# Learned estimates of DFT results for materials that may not exist (not simulated directly)

ML-HSE06 predicts that TiMn2Zn2P4S4 (P1) has a predicted electronic band gap of 0.7 eV.